ML-DFT-r2SCAN predicts that the (001) surface of Mo2Au in Cmcm has a WF of 4.7 eV.

ML-DFT-r2SCAN predicts that a (10$\bar{3}$) slab of LiHf$_{12}$Ge$_{3}$Au$_{3}$C$_{8}$ in P$\bar{1}$ has a WF of 3.8 eV.